cobalt indium arsenide (Co$_6$InAs$_4$) (space group No. 187)
functional: ML-GW (G₀W₀@r²SCAN)
estimated E$_{gap}$: 0.14 eV